C (carbon) (P6_3/mmc, no. 194), Sb as a dilute alloying solute by ML-r2SCAN+rVV10 -> solution energy relative to the elemental solute 7.3 eV
Ni3O14P4Zn (P2_1/c, no. 14) by ML-r2SCAN+U -> effective mass (holes) 11 m₀
glassy S64Ag28Te8 by ML-r2SCAN+rVV10 (remark: a learned potential made the glass) -> ΔEf 0.1 eV/atom
Ag4Zn4In (I4/mmm) by ML-r²SCAN -> plasma energy 8.1 eV
MgP2O6 (magnesium metaphosphate) (Pban, no. 50) by ML-r²SCAN (remark: without LO-TO splitting) -> ω_max(Γ) 1339 cm⁻¹
Cr3Ga on ZnTe(001) by ML-r²SCAN -> interface energy 1.7 J/m^2
LaGa0.75Sc0.25O3/LaAl0.5Y0.5O3, pseudomorphic on Ba0.5Pb0.5TiO3(001) by an ML model of a dielectric-dependent hybrid+SOC (remark: this method failed a lab check) -> valence band discontinuity ΔEv (positive if higher in LaGa0.75Sc0.25O3) 0.0 eV
Rb2SnZn (P4_1, no. 76) by ML-r²SCAN -> electronic part of the relative permittivity at the r²SCAN level 9
Mg3PtAl3Si2 (P-62m) by ML-r²SCAN -> ΔHf -0.4 eV/atom
Ni3Mn on amorphous HfO2 by ML-r²SCAN (remark: a learned potential made the glass; this method failed a lab check) -> effective work function 4.3 eV
AsHg2Nd4P7 (Cmmm, no. 65) by ML-HSE06 (remark: 4f levels left out) -> estimated band-gap energy 0.0 eV
Ni2STi4 (Fd-3m, no. 227), Ni–Ti exchange defect, charge: 0 by ML-r²SCAN -> formation energy of a pair of neighbouring anti-site defects 1.4 eV
NbSn2 on c-BN(001) by ML-r2SCAN with HSE06 band edges (remark: this method failed a lab check) -> n-type Schottky barrier height 3.1 eV
Na2SrNpBr8 (P2/m) by ML-r2SCAN and r2SCAN+rVV10 -> clamped-ion dielectric permittivity ε(∞) 3.3
melt-quenched amorphous Co69Ti16B15 by ML-r²SCAN (remark: a learned potential made the glass) -> ρ 7.7 g/cm3
Ni2PdRh2Sn6Ti (P2_1/m, no. 11) by ML-r²SCAN -> shear modulus 51 GPa
B3GeO7Rb (Pna2_1, no. 33), O interstitial (O_i) by ML-DD-RSH-CAM (remark: further charges may be stable) -> E(0/+) - E_VBM 3.4 eV
Cr2O12Ra3Ta2Zn (Pn-3m, no. 224) by ML-HSEsol -> static k value 29
CrHf3 (Fm-3m, no. 225), (110) facet by ML-r²SCAN -> work function φ 4.2 eV
Zn (P63/mmc), dilute Ga solute by ML-r²SCAN -> solution energy relative to the elemental solute 0.2 eV
CaGe2Se6Ti (R3, no. 146) by ML-r²SCAN (remark: without LO-TO splitting) -> ω_max(Γ) 317 cm⁻¹
Pt(111) on Si-ended La2SiO5(010) (X1 oxyorthosilicate structure) by ML-r2SCAN+rVV10 with HSE06 band edges -> n-type Schottky barrier height 3.2 eV
BrHfIN2Zr (Pm, no. 6), C replacing N (C_N) by an ML model of the study of a defect (r2SCAN+rVV10, against HSE06's band edges) (remark: further charges may be stable) -> E_f(defect) at EF = (EV + EC)/2 for the most favorable chemical potentials 1.7 eV
Nb4IrN2 (Cmcm) by ML-r²SCAN -> estimated band-gap energy 0.0 eV
MgV4CoBiO11 (R3m) by ML-r2SCAN+U -> effective mass (holes) 8 m₀
glassy Al2O3-SiO2-Y2O3 (molar ratio 43.5:38.7:17.7) by ML-r²SCAN (remark: a learned potential made the glass) -> estimated band gap including tail states 4.4 eV
Bi2Ir3Ta3 (P2_1/c, no. 14) by ML-r2SCAN+rVV10 (remark: without LO-TO splitting) -> ω_max(Γ) 223 cm⁻¹
MgTiO3(10−14)/Cr(110) interface by ML-r2SCAN+rVV10 with HSE06 band edges -> n-type Schottky barrier height 0.8 eV
Ge3HfO8 (Cm, no. 8), (10-1) facet by ML-r2SCAN+rVV10 -> surface energy γ 1.2 J/m^2
Na2UGeO6 (I-42m) by ML-r2SCAN, quasi-harmonic to first order -> average linear CTE at 300 K (r2SCAN) 13 ×10⁻⁶ K⁻¹
CaRh2O4 (Pnma) by ML-r2SCAN, quasi-harmonic to first order -> average linear CTE at 300 K (r2SCAN) 7 ×10⁻⁶ K⁻¹
LaZn5 on CdS(000-1) by ML-r2SCAN with HSE06 band edges (remark: this method failed a lab check) -> n-type Schottky barrier height 0.1 eV